# A fitted model's guesses for materials that may not exist (not first-principles results)

| Crystal | Symmetry | System | Method | Remark | Result |
|---|---|---|---|---|---|
| Nb3Pb/SiO2 | - | - | ML-r2SCAN meta-GGA | a learned potential made the glass; this method failed a lab check | WF_eff 4.22 eV |
| a-Ta2O5–P2O5–Sc2O3–Y2O3 (39 mol% Ta2O5, 28 mol% P2O5, 20 mol% Sc2O3, 13 mol% Y2O3) | - | - | ML-r2SCAN+rVV10 | a learned potential made the glass | formation energy per atom (E_form) -3.14 eV per atom |
| K2Mn2FeO7 | P21/c | - | ML-HSE06 hybrid DFT | - | formation energy per atom -1.71 eV per atom |
| AgCu2Sc3Se9Sr3 | P21/m | - | ML-r2SCANh | - | low-frequency dielectric constant 18.3 |
| Tl(0001)/ScN(001) stack | - | - | ML-r2SCAN+rVV10 | this method failed a lab check | reversible work per unit area to separate the interface into two free surfaces 0.72 J/m2 |
| Hf(0001)/BP(110) stack | - | - | ML-r2SCAN+rVV10 | this method failed a lab check | reversible work per unit area to separate the interface into two free surfaces 3.65 J/m2 |
| MgC4HO4N3·2H2O | P21/c | (100) surface | ML-r2SCAN+rVV10 | - | IP 7.00 eV |
| FeLiSSe | Pna21 | substitutional Mg on the Li site, defect formation energy minimized over growth conditions | ML-r2SCAN with HSE06 band edges | further charges may be stable | midgap formation energy 0.26 eV |
| a-La2O3–Al2O3–SiO2 (26.7 mol% La2O3, 26 mol% Al2O3, 47.3 mol% SiO2) | - | - | ML-r2SCAN meta-GGA | a learned potential made the glass | predicted electronic band gap taking tail states into account 4.38 eV |
| amorphous SiO2/HfO2 with an oxide layer of 75% W and 25% Gd | - | - | ML-r2SCAN meta-GGA | a learned potential made the glass; this method failed a lab check; the HfO2 is largely crystalline | threshold voltage shift ΔV_th -0.224 V |
| As16BeZn7 | C2 | - | ML-r2SCAN+rVV10 | - | bulk modulus 63 GPa |
| a-Sb34Se66 (at.%) | - | - | ML-r2SCAN+D3 | a learned potential made the glass | predicted band gap excluding tail states 1.12 eV |